compound, symmetry, theory, remark, result
monoclinic LiTa12H3O32, P2_1/m, ML-r2SCAN, -, ion-clamped dielectric constant (r²SCAN) 4.46
R-3m Sb(0001) on P42/mnm Bi2MgO6(110), -, ML-r2SCAN+rVV10 with HSE06 band edges, this method failed a lab check, ΦBn -0.89 eV
hexagonal Ba3AsP2, P-62m, ML-r2SCAN, -, bulk modulus B 37.2 GPa
GaTcHBr6, P-1, ML-r2SCAN+rVV10, -, electron effective mass 11.0 m0
tetragonal PmMgGe(110) surface, I4/mmm, ML-r2SCAN, -, work function φ 3.37 eV
Hf5Ga3 on GaP(001), -, ML-r2SCAN, -, interfacial energy per unit area (γ_int) -0.07 J/m2
orthorhombic C5H5Br2N3, Pbcn, ML-r2SCAN+rVV10, -, electron effective mass 3.9 m0
amorphous Ni95Hf5 oxide, -, ML-r2SCAN+rVV10, a learned potential made the glass, modulus of elasticity 107 GPa